Estimates only: a machine-learned model predicted what each named method would give, and no value below is a calculation or measurement. Some random noise has been added.

This section concerns a vacancy with two B and two C on neighbouring lattice sites in diamond cubic Si (Fd-3m), whose cluster binding energy (isolated neutral vacancy and dopants minus the neutral cluster) in surrogate HSE06 is 2.4 eV.
The binding energy of the complex for neutral pair from neutral constituents (energy released on pairing) for Zn_Si–Pt_Si in diamond cubic Si (Fd-3m), according to surrogate HSE06, is 0.8 eV.
What does surrogate HSE06 give for the pair binding energy (positive if bound) for neutral defects of a Mo–In defect pair (Mo_Ge–In_Ge) in Ge? 0.28 eV.
Surrogate HSE06 vacancy-dopant cluster binding energy (amount by which the neutral cluster lies below all its isolated neutral parts) for the vacancy-centred Se3BiV cluster in α-Ge: 8.08 eV.
The surrogate HSE06 result for the binding energy (positive if they attract) (between neutral defects) of a Cd–Hf defect pair (Cd_Si–Hf_Ge) in zinc-blende SiGe (an ordered alloy) is 0.57 eV.
Q: What is the surrogate HSE06 total binding energy (energy released on assembling the neutral cluster from isolated neutral defects) for a vacant site bordered by one Te and three Sn in substitutional positions in diamond-cubic Ge (Fd-3m)? A: about 3.9 eV.
This section concerns the carbon–boron complex (C_{Ge}–B_{i}) in α-germanium, whose pairing energy for neutral pair from neutral constituents (positive if bound) in surrogate HSE06 is 2.54 eV.
We report the surrogate HSE06 Eb (energy cost of separating the pair) for neutral defects for a defect pair of a carbon substitutional and a rhenium substitutional in Ge as 1.1 eV.
The predicted interstitial trapping energy for one S atom in an interstitial position attached to a vacancy whose nearest neighbours include three C in diamond-cubic germanium (remark: all defects neutral), using surrogate HSE06, is about 3.8 eV.
In the surrogate HSE06 description of one Cu atom in an interstitial position attached to a vacancy whose nearest neighbours include one Be in diamond cubic silicon (Fd-3m) (remark: all defects neutral), the interstitial-to-cluster binding energy is 3.6 eV.
We consider Ag on Ge's site next to Be on Ge's site in diamond-cubic Ge (Fd-3m), for which the surrogate HSE06 binding energy (positive if they attract) (between neutral defects) is about 0.50 eV.
The predicted binding energy of the added interstitial for the defect in α-Ge made by adding an interstitial Na atom to the vacancy-centred Zn2V cluster (remark: all defects neutral), using surrogate HSE06, is 2.3 eV.
